# Values estimated by a neural network for possibly hypothetical materials

With ML-r²SCAN on a learned potential's paths, we obtain for interstitial zinc diffusion in zinc gallate (Fd-3m) (ion charge: 2, path: the easiest) a diffusion energy barrier of 0.25 eV.